glassy La-Mg-Hf-Zr-O (cation ratio La:Mg:Hf:Zr = 40:24:19:17)
functional: ML-r2SCAN
remark: a learned potential made the glass
static relative permittivity εr: 21.6

glassy zinc-titanium-selenium-sulfur (18 at.% Zn, 8 at.% Ti, 53 at.% Se and 21 at.% S)
functional: ML-r2SCAN
remark: a learned potential made the glass
static relative permittivity εr: 11.9

glassy Hf25.7Al13.2O40.9N20.2
functional: ML-r2SCAN
remark: a learned potential made the glass
static relative permittivity εr: 18.6

amorphous Si46Y29Zr18Fe7 oxynitride with 45% N
functional: ML-r2SCAN
remark: a learned potential made the glass
static relative permittivity εr: 15.2

glassy Zn-P-La-O (cation ratio Zn:P:La = 62:26:12)
functional: ML-r2SCAN
remark: a learned potential made the glass
static relative permittivity εr: 11.8

glassy Si27.8Ge8.1Y2.7O32.5N28.9
functional: ML-r2SCAN
remark: a learned potential made the glass
static relative permittivity εr: 7.7

glassy Zr-Sr-La-O (cation ratio Zr:Sr:La = 66:27:7)
functional: ML-r2SCAN
remark: a learned potential made the glass
static relative permittivity εr: 19.9

glassy lead-phosphorus-selenium (40 at.% Pb, 24 at.% P and 36 at.% Se)
functional: ML-r2SCAN
remark: a learned potential made the glass
static relative permittivity εr: 27.3

glassy (Zr0.61Si0.32Hf0.07)O2
functional: ML-r2SCAN
remark: a learned potential made the glass
static relative permittivity εr: 15.0

glassy Hf-Ta-Si-O (cation ratio Hf:Ta:Si = 51:35:14)
functional: ML-r2SCAN
remark: a learned potential made the glass
static relative permittivity εr: 15.4

glassy Si30.7B7.4Y2.9O23.6N35.4
functional: ML-r2SCAN
remark: a learned potential made the glass
static relative permittivity εr: 7.27

glassy Si-Y-Al-La-O (cation ratio Si:Y:Al:La = 48:39:8:5)
functional: ML-r2SCAN
remark: a learned potential made the glass
static relative permittivity εr: 10.6

glassy Te-Zn-O (cation ratio Te:Zn = 73:27)
functional: ML-r2SCAN
remark: a learned potential made the glass
static relative permittivity εr: 18.7

amorphous Si69La25N6 oxide
functional: ML-r2SCAN
remark: a learned potential made the glass
static relative permittivity εr: 8.5

amorphous Hf64Ni32B4 oxynitride with 46% N
functional: ML-r2SCAN
remark: a learned potential made the glass
static relative permittivity εr: 22.2

glassy Si31.9Ba3.9Al3.1O38.5N22.6
functional: ML-r2SCAN
remark: a learned potential made the glass
static relative permittivity εr: 7.17

glassy Si26.4B12.4O41N20.2
functional: ML-r2SCAN
remark: a learned potential made the glass
static relative permittivity εr: 4.72

glassy B-Si-Ta-O (cation ratio B:Si:Ta = 47:43:10)
functional: ML-r2SCAN
remark: a learned potential made the glass
static relative permittivity εr: 4.43

glassy Hf14.1Te9.3Zr6.2Si4.8O59.8N5.9
functional: ML-r2SCAN
remark: a learned potential made the glass
static relative permittivity εr: 16.7

amorphous Na48Sn32Ba17As3 oxide
functional: ML-r2SCAN
remark: a learned potential made the glass
static relative permittivity εr: 11.7

glassy Si35.4Al5.3O20.2N39.1
functional: ML-r2SCAN
remark: a learned potential made the glass
static relative permittivity εr: 7.50

glassy cobalt-silicon-carbon-hydrogen (12 at.% Co, 35 at.% Si, 19 at.% C and 34 at.% H, mass density 2.510 g cm⁻³)
functional: ML-r2SCAN
remark: a learned potential made the glass
static relative permittivity εr: 11.8

glassy Ti-W-Ge-O (cation ratio Ti:W:Ge = 59:26:15)
functional: ML-r2SCAN
remark: a learned potential made the glass
static relative permittivity εr: 17.1

glassy Zn-In-W-O (cation ratio Zn:In:W = 40:37:23)
functional: ML-r2SCAN
remark: a learned potential made the glass
static relative permittivity εr: 15.5